## amorphous Ta2O5-doped SiO2 (2 mol% Ta2O5)
ML-r²SCAN+rVV10 results
remark: a learned potential made the glass
formation energy E_f: -2.98 eV/atom

## Zn2PbS4 [Imma, orthorhombic], sulfur interstitial
an ML model of the study of a defect (r²SCAN, against HSE06's band edges) results
remark: further charges may be stable
defect formation energy for a midgap Fermi level, minimized over the allowed atomic chemical potentials: 1.29 eV

## Ba2Sb2O2S3 [C2/m]
ML-r²SCAN+rVV10 results
electron effective mass m*: 0.46 mₑ

## FeRu6Ga5(010) slab [Cmmm, orthorhombic]
ML-r2SCAN meta-GGA results
workfunction: 4.72 eV

## CsRbAuCl5 [Pnma]
ML-r²SCAN+rVV10 results
electron effective mass m*: 3.2 mₑ

## TiS2 [Pbca, orthorhombic], titanium–sulfur anti-site defect pair, charge: 0
ML-r²SCAN+rVV10 results
site-exchange energy for two neighboring atoms: 5.43 eV

## Pt3Ba/a-ZrO2
ML-r2SCAN meta-GGA results
remark: a learned potential made the glass; this method failed a lab check
effective work function (EWF): 3.87 eV

## Sr3PbF8 [I4/mmm, tetragonal]
ML-r2SCAN meta-GGA results
electron effective mass m*: 1.09 mₑ

## SrLaTi2 [Pmmn]
ML-r2SCAN meta-GGA results
modulus of elasticity in shear: 14.6 GPa

## Ba6Al5N [R-3c]
ML-revTPSS results
formation energy per atom: -0.34 eV/atom

## a-Si0.67La0.33O1.67N0.11
ML-r2SCAN meta-GGA results
remark: a learned potential made the glass
energy of formation: -3.07 eV/atom

## a-ZnO-ZrO2-SnO2-Ga2O3 (molar ratio 42.9:28.3:24.1:4.7)
ML-r²SCAN+rVV10 results
remark: a learned potential made the glass
density: 5.81 g/cm3

## Ti2Al3CoSe [Fd-3m]
ML-r2SCAN meta-GGA results
intraband plasma energy at the r2SCAN level: 1.62 eV

## anti-Ruddlesden–Popper Ca4Bi2O(001)/cubic SrSe(100) heterostructure
ML-r²SCAN+rVV10 with HSE06 band edges results
ΔEv (Ca4Bi2O relative to SrSe): 2.15 eV

## Ti2Cr [Fmmm]
ML-r2SCAN meta-GGA results
estimated energy gap: 0.00 eV

## LaNi2Al2 [P4/nmm], (112) surface
ML-r2SCAN meta-GGA results
specific surface energy: 1.31 J m-2

## Hf2Sc2CoSi2Ge4(11-20) slab [P3m1, trigonal]
ML-r2SCAN meta-GGA results
workfunction: 4.28 eV

## crystalline Ru3HfN4/a-HfO2
ML-r2SCAN meta-GGA results
remark: a learned potential made the glass; this method failed a lab check
effective work function (EWF): 4.10 eV

## Th3ScB2C2 [Cmmm], (021) surface
ML-r2SCAN meta-GGA results
workfunction: 2.76 eV

## Zn6Ni5Ge4Rh4(111) slab [P-1, triclinic]
ML-r2SCAN meta-GGA results
specific surface energy: 1.46 J m-2

## BaTm2PuBeN4 [Cmmm, orthorhombic]
ML-r2SCAN meta-GGA results
formation energy per atom: -1.47 eV/atom

## AgCd2InS4 [I-42m, tetragonal], lithium dopant on a cadmium site
ML-HSE06 hybrid DFT results
remark: further charges may be stable
E(0/-) - E_VBM: 0.11 eV

## NiTeO3F2 [R3m, rhombohedral]
ML-HSE06 hybrid DFT results
static εr: 6.6

## Li4Nd2Ge2Se5S4 [P212121], (010) surface, from the bulk band edges
ML-HSE06 hybrid DFT results
remark: 4f levels left out
ionization potential (IP): 6.29 eV